ML-r2SCAN+rVV10 gives Ag2MgS2 (space group P21/c) a volumetric mass density of 5.27 g/cm3.
ML-r2SCAN gives Ta$_7$O$_9$ (space group P321) a volumetric mass density of 11.9 g/cm3.
ML-r2SCAN predicts that Ti9Al5Zn6Ga4 (space group Cmcm) has a volumetric mass density of 5.49 g/cm3.
ML-r2SCAN gives Ga$_2$Fe$_3$Ge$_2$ (space group Immm) a volumetric mass density of 7.74 g/cm3.